Estimated by a model fitted to DFT

crystal  space group  system  theory  migration barrier [eV]
4H-SiC  P63mc  diffusion of C-site Mn via C vacancies, 1+ charge state  surrogate r2SCAN  5.41